Machine-learning estimates, not calculations

baddeleyite-type HfO2, N occupying one O site and one Mn atom in place of a host Hf atom on neighbouring sites by surrogate HSE06 => binding energy (positive if they attract) (Mn_Hf(0) + N_O(+4) → Mn_Hf–N_O(+4)) 1.44 eV